Surrogate-model predictions

formula & space group & system & functional & remark & result \\
\hline
α-quartz SiO2 & P3221 & Al on Si's site next to Li on Si's site & estimated HSE06 & shallow levels aren't counted & (1+/0) CTL above the VBM 1.24 eV \\
tetragonal SrTiO$_{3}$ & - & Hf–Re defect pair (HfSr–ReSr) & ML-estimated HSE06 & - & E$_{b}$ (Hf$_{\mathrm{Sr}}^{2+}$ + Re$_{\mathrm{Sr}}^{0}$ -> (Hf$_{\mathrm{Sr}}$-Re$_{\mathrm{Sr}}$)$^{2+}$, positive means attraction) 0.19 eV \\
monoclinic ZrO$_{2}$ & - & Si diffusing interstitially, neutral & ML-HSE06 & - & migration barrier 2.2 eV \\
beta-Ga2O3 & C2/m & Sn on Ga's site next to interstitial Na & ML-predicted HSE06 & shallow levels aren't counted & (2+/0) CTL above the VBM 4.13 eV \\
HfO2 & Pca21 & Fe on Hf's site next to W on Hf's site & ML-HSE06 & shallow levels aren't counted & (6-/8-) CTL above the VBM 5.98 eV \\
bixbyite In$_{2}$O$_{3}$ & Ia$\bar{3}$ & C–Ta defect pair (CO–TaIn) & ML-estimated HSE06 & shallow levels aren't counted & (8+/6+) CTL above the VBM 0.88 eV \\
4H-SiC & - & Mn diffusing interstitially, +1 charge state & ML-predicted HSE06 & - & migration barrier 3.36 eV \\
zinc blende ZnTe & - & P diffusing interstitially, +1 charge state & ML-estimated HSE06 & - & migration barrier 0.56 eV \\
alpha-BeO & - & Lu–C defect pair (Lu$_{\mathrm{Be}}$–C$_{\mathrm{i}}$) & surrogate HSE06 & - & E$_{b}$ (neutral defects, positive means attraction) 4.24 eV \\
theta-Al$_{2}$O$_{3}$ & C2/m & pair made of Zr replacing Al and a vanadium interstitial defect & ML-HSE06 & shallow levels aren't counted & (2+/1+) CTL above the VBM 4.04 eV \\
zinc blende GaP & - & Sn–P defect pair (Sn$_{\mathrm{Ga}}$–P$_{\mathrm{i}}$) & ML-predicted HSE06 & - & E$_{b}$ (neutral defects, positive means attraction) 1.52 eV \\
wurtzite GaN & P63mc & vacancy of N next to interstitial O & ML-predicted HSE06 & shallow levels aren't counted & (2+/1+) CTL above the VBM 0.3 eV \\
rutile TiO$_{2}$ & - & Be–P defect pair (BeTi–PTi) & ML-HSE06 & - & E$_{b}$ (Be$_{\mathrm{Ti}}^{2-}$ + P$_{\mathrm{Ti}}^{1-}$ -> (Be$_{\mathrm{Ti}}$-P$_{\mathrm{Ti}}$)$^{3-}$, positive means attraction) 0.2 eV \\
Ge & Fd-3m & Ga migration by the interstitial mechanism, diamond-cubic, charge -1 & ML-estimated r2SCAN & - & migration barrier 0.83 eV \\
CuAu-I ordered InGaAs2 & P-4m2 & Mn on Ga's site next to Se on As's site, an ordered alloy & estimated HSE06 & - & E$_{b}$ (neutral defects, positive means attraction) 1.03 eV \\
argutite (GeO$_{2}$) & - & N–F defect pair (N$_{\mathrm{O}}$–F$_{\mathrm{i}}$) & surrogate HSE06 & - & E$_{b}$ (N$_{\mathrm{O}}^{1-}$ + F$_{\mathrm{i}}^{1-}$ -> (N$_{\mathrm{O}}$-F$_{\mathrm{i}}$)$^{2-}$, positive means attraction) -0.24 eV \\
2H-WSe$_{2}$ & - & Hf–Sc defect pair (HfW–ScW) & ML-HSE06 & - & E$_{b}$ (neutral defects, positive means attraction) 0.73 eV \\
wurtzite ZnO & P63mc & N on O's site next to interstitial Na & surrogate HSE06 & shallow levels aren't counted & (4+/1+) CTL above the VBM 0.07 eV \\
hexagonal La2O3 & P-3m1 & F on O's site next to S on O's site & surrogate HSE06 & shallow levels aren't counted & (7+/5+) CTL above the VBM 1.02 eV \\
wurtzite AlN & P63mc & As on N's site next to interstitial Li & ML-HSE06 & - & E$_{b}$ (As$_{\mathrm{N}}^{0}$ + Li$_{\mathrm{i}}^{1+}$ -> (As$_{\mathrm{N}}$-Li$_{\mathrm{i}}$)$^{1+}$, positive means attraction) 0.23 eV \\
CaF$_{2}$ & Fm$\bar{3}$m & I–N defect pair (IF–NF) & estimated HSE06 & shallow levels aren't counted & (4+/3+) CTL above the VBM 1.11 eV \\
Si-I & - & Be–Cu defect pair (Be$_{\mathrm{Si}}$–Cu$_{\mathrm{i}}$) & surrogate HSE06 & - & E$_{b}$ (neutral defects, positive means attraction) 2.17 eV \\
BN & F$\bar{4}$3m & Al–Mo defect pair (AlB–MoB) & estimated HSE06 & - & E$_{b}$ (Al$_{\mathrm{B}}^{0}$ + Mo$_{\mathrm{B}}^{1-}$ -> (Al$_{\mathrm{B}}$-Mo$_{\mathrm{B}}$)$^{1-}$, positive means attraction) 0.45 eV \\
bixbyite Sc$_{2}$O$_{3}$ & - & Mn diffusing interstitially, neutral & ML-r2SCAN & - & migration barrier 0.79 eV \\
InGaZnO$_{4}$ & P2/m & Sb–Si defect pair (SbIn–SiGa), chemically ordered alloy & ML-estimated HSE06 & - & E$_{b}$ (Fermi level at the conduction band minimum, positive means attraction) -0.56 eV \\
sinoite (Si$_{2}$N$_{2}$O) & - & Nb–P defect pair (NbSi–PO) & estimated HSE06 & - & E$_{b}$ (Fermi level at the valence band maximum, positive means attraction) -0.09 eV \\
LaAlO3 & R-3c & Y migration by the interstitial mechanism, rhombohedral, charge +3 & estimated r2SCAN & - & migration barrier 1.88 eV \\
ordered Hf$_{0.5}$Zr$_{0.5}$O$_{2}$ & Pc & Fe–N defect pair (Fe$_{\mathrm{Hf}}$–N$_{\mathrm{i}}$), chemically ordered alloy & ML-estimated HSE06 & - & E$_{b}$ (Fe$_{\mathrm{Hf}}^{0}$ + N$_{\mathrm{i}}^{3+}$ -> (Fe$_{\mathrm{Hf}}$-N$_{\mathrm{i}}$)$^{3+}$, positive means attraction) 1.22 eV \\
α-SnO & P4/nmm & Li on Sn's site next to Si on Sn's site & ML-predicted HSE06 & - & E$_{b}$ (neutral defects, positive means attraction) 0.22 eV \\
C & Fd-3m & Mg on C's site next to interstitial Cr & estimated HSE06 & - & E$_{b}$ (Fermi level in the middle of the gap, positive means attraction) 5.07 eV \\
c-BAs & - & Hf–vacancy defect pair (HfB–VAs) & ML-predicted HSE06 & - & E$_{b}$ (Hf$_{\mathrm{B}}^{1+}$ + v$_{\mathrm{As}}^{1-}$ + e⁻ -> (Hf$_{\mathrm{B}}$-v$_{\mathrm{As}}$)$^{1-}$, positive means attraction) 2.57 eV \\
ZrSiO4 & I41/amd & Re migration by the interstitial mechanism, zircon-type, charge +2 & estimated r2SCAN & - & migration barrier 1.19 eV \\